Approximate values: calculated results with some random noise added.

As for Ca migration by the interstitial mechanism in Al2O3 (C2/m, θ-phase, charge +2), the barrier to migration in the [0 1 0] direction with approximate HSE06 comes out at about 1.1 eV.
The entry for a Ge substitutional on Si adjacent to a Si-site vacancy in low quartz (SiO2) (remark: a lower state of Ge_Si–v_Si(+1) may be missing; Ge_Si–v_Si can rearrange into a lower defect) records the approximate HSE06 (+1/0) defect level above the top of the valence band as about 1.63 eV.
For reference, the approximate r2SCAN+rVV10 with HSE06 band edges barrier height for electrons going from MoO3 to SnS2 for a SnS2/MoO3 heterobilayer is about 1.2 eV.
For a system consisting of Mg on Zn's site next to a vacancy of In in InGaZnO4 (P2/m, an ordered alloy) (remark: the host may rearrange around Mg_Zn–v_In(0); Mg_Zn–v_In can rearrange into a lower defect), the approximate HSE06 metastable (0/-1) defect level below the bottom of the conduction band is about 1.8 eV.
Checked the approximate HSE06 with spin–orbit coupling barrier height for electrons going from In0.3125Al0.6875Sb to In0.625Ga0.375As for the junction between InxAl1−xSb (x = 0.3125) and InxGa1−xAs (x = 0.625) on a (001) GaSb substrate and got about -1.39 eV.
For a Hf substitutional on Ga adjacent to an In substitutional on Ga in monoclinic Ga2O3, we find the approximate HSE06 binding energy of the complex (isolated defects minus complex) for neutral defects to be about 0.08 eV.
With exchange and correlation described by approximate r2SCAN+rVV10, the work of separation (WoS) for cubic LaSn3 (111) on cubic V3Si (111) is 2.77 J/m2.
For In(i) diffusion in anatase TiO2 (I4_1/amd, q=+3), the E_mig for 3D diffusion expected from approximate HSE06 is 0.85 eV.
Modelling a B substitutional on Al adjacent to a Ge substitutional on Al in AlN with approximate r²SCAN, one finds that the metastable (+1/0) defect level above the top of the valence band is about 4.30 eV.
For P(i) diffusion in GaAs (q=+1), the approximate r²SCAN E_mig for 3D diffusion is 0.73 eV.
The approximate HSE06 prediction for the E(solute at interface) − E(solute in bulk Si0.5Ge0.5) of O as an interstitial at the interface of Si0.5Ge0.5 on Si(001) (1.69×10¹⁴ per cm²) (remark: the alloy is an ordered stand-in) is 0.1 eV.
